Machine-learning estimates, not calculations

ML-estimated r2SCAN+rVV10 predicts that a film of hexagonal beryllium (0001) on rhombohedral NaInSe2 (10-14) (remark: this method failed a lab check: work of separation) has a work of separation of 0.5 J/m².

ML-estimated r2SCAN+rVV10 gives a film of hexagonal niobium disilicide (10-10) on cubic potassium oxide (111) (remark: this method failed a lab check: work of separation) a work of separation of 1.5 J/m².

ML-estimated r2SCAN+rVV10 gives P63/mmc Hf(0001) on Fd-3m LuIr2(100) a work of separation of 4.7 J/m².

ML-estimated r2SCAN+rVV10 gives P-3m1 Sc2C(0001) on P-62m TaN(10-10) a work of separation of 3.8 J/m².

ML-estimated r2SCAN+rVV10 predicts that Pm-3m ThTe(111) on Fd-3m MgAl2O4(111) (remark: this method failed a lab check: work of separation) has a work of separation of 3.3 J/m².

ML-estimated r2SCAN+rVV10 gives Cmce CoGe2(110) on F-43m AlSb(110) (remark: this method failed a lab check: work of separation) a work of separation of 1.7 J/m².

ML-estimated r2SCAN+rVV10 gives a film of cubic scandium trialuminide (111) on cubic yttrium hexaboride (111) a work of separation of 3 J/m².

ML-estimated r2SCAN+rVV10 predicts that a film of hexagonal niobium nitride (10-11) on cubic lithium telluride (111) (remark: this method failed a lab check: work of separation) has a work of separation of 1.6 J/m².

ML-estimated r2SCAN+rVV10 predicts that a film of monoclinic ditellurium pentoxide (001) on orthorhombic aluminum tetraoxycarbide (110) has a work of separation of 1.4 J/m².

ML-estimated r2SCAN+rVV10 predicts that P-3m1 Ti2O(01-11) on I4/m Ti5Se4(110) has a work of separation of 1.8 J/m².

ML-estimated r2SCAN+rVV10 gives a film of cubic LaNi2 (100) on cubic ScPd3 (100) a work of separation of 3.1 J/m².

ML-estimated r2SCAN+rVV10 predicts that a film of trigonal discandium carbide (01-11) on L12 HfIr3 (100) has a work of separation of 4.4 J/m².

ML-estimated r2SCAN+rVV10 predicts that a film of tetragonal hafnium dihydride (101) on TiSi2-type RuAl2 (101) (remark: this method failed a lab check: work of separation) has a work of separation of 2.6 J/m².

ML-estimated r2SCAN+rVV10 predicts that P-6m2 ZrTe(10-11) on Fm-3m Ni(100) has a work of separation of 3.5 J/m².

ML-estimated r2SCAN+rVV10 gives a film of orthorhombic strontium stannate (101) on cubic zinc selenide (100) a work of separation of 1.1 J/m².

ML-estimated r2SCAN+rVV10 gives B-terminated dimolybdenum boride (001) covered by cerium (111) (remark: this method has passed no lab check, and failed one on pairs that react) a work of separation of 3.4 J/m².